Surrogate-model predictions

According to ML-r2SCAN+rVV10, Pt2Ge (10-10) (P-62m) on PbTiO3 (110) (Pm-3m) (remark: this method failed a lab check: work of separation) has a work of separation (WoS) of 1.2 J/m2.
At the ML-r2SCAN+rVV10 level, C2/m Nb6C5(11-1) on Fm-3m Co2FeGa(111) shows a work of separation (WoS) of 4.73 J/m2.
At the ML-r2SCAN+rVV10 level, Sr (0001) (P63/mmc) on LaAlO3 (10-14) (R-3c) (remark: this method failed a lab check: work of separation) shows a work of separation (WoS) of 1.08 J/m2.
According to ML-r2SCAN+rVV10, NbN (100) (Fm-3m) on Pt3Ge (112) (I4/mcm) has a work of separation (WoS) of 2.45 J/m2.